Calculated results with some random noise added

silicon, Sn-Pt pair (Sn_Si–Pt_Si) | approximate hybrid DFT (HSE06) | acceptor ionization energy (0/−1): 0.82 eV
alpha-aluminium oxide (space group R-3c, rhombohedral), Zn-Si pair (Zn_Al–Si_Al) | approximate hybrid DFT (HSE06) | transition level ε(0/−2) measured from the VBM: 7.21 eV
sinoite (disilicon dinitride oxide), vacancy-O pair (V_N–O_N) | approximate hybrid DFT (HSE06) | acceptor ionization energy (0/−1): 4.98 eV
monoclinic zirconium oxide, Y-C pair (Y_Zr–C_O) | approximate hybrid DFT (HSE06) | transition level ε(−1/−3) measured from the VBM: 3.63 eV